## interface between Pd2Ga and GaAs(001)
ML-DFT-r2SCAN results
interface energy: 0.94 J/m2

## interface between NbAl3 and diamond(001)
ML-DFT-r2SCAN results
interface energy: 4.08 J/m2

## interface between Sn4As3 and Si(111), with Se segregated at the interface
ML-DFT-r2SCAN results
interface energy: 0.29 J/m2

## interface between Nb3Ge and GaAs(001)
ML-DFT-r2SCAN results
interface energy: 0.51 J/m2

## interface between TiC and 6H-SiC(000-1)
ML-DFT-r2SCAN results
interface energy: 1.07 J/m2

## interface between VIr and CdZnTe2(110)
ML-DFT-r2SCAN results
interface energy: 1.43 J/m2

## YIr on Si(110), with segregated H
ML-DFT-r2SCAN results
interface energy: -0.13 J/m2

## interface between ZrBi and GaN(10-10)
ML-DFT-r2SCAN results
interface energy: 0.03 J/m2